Learned estimates of DFT results for real and hypothetical materials (not first-principles results).

tetragonal Pd7NiCu16Sc24 (P4/mmm) by ML-DFT (PBEsol) → ΔH_f -0.4 eV/atom
tetragonal RhFe6Ga2VTa7 (P-4) by ML-r2SCAN meta-GGA → ΔH_f -0.2 eV/atom
triclinic NiCuCl7 (P-1) by ML-r2SCANh → ΔH_f -0.6 eV/atom
InIr6Al5 (Immm) by ML-r2SCAN meta-GGA → ΔH_f -0.9 eV/atom
tetragonal LaCe3H4Rh2 (P4/mmm) by ML-r2SCAN+rVV10 → ΔH_f -0.6 eV/atom
orthorhombic PdCoS2 (Pmna) by ML-r2SCAN meta-GGA → ΔH_f -0.4 eV/atom
trigonal Pd18Cu17Zn3AlY (P-3m1) by ML-r2SCAN meta-GGA → ΔH_f -0.3 eV/atom
Hf8NiAu3 (P4/mmm) by ML-r2SCAN meta-GGA → ΔH_f -0.4 eV/atom
Ca3Co2Ge7 (Cmc21) by ML-r2SCAN meta-GGA → ΔH_f -0.4 eV/atom
Zr28Mn7AlBi7P3 (R3m) by ML-r2SCAN meta-GGA → ΔH_f -0.5 eV/atom
tetragonal Nb4BaO5F (P4/mmm) by ML-r2SCAN meta-GGA → ΔH_f -2.7 eV/atom
orthorhombic Rb2KCs6B3As6 (Ibam) by ML-r2SCAN+rVV10 → ΔH_f -0.5 eV/atom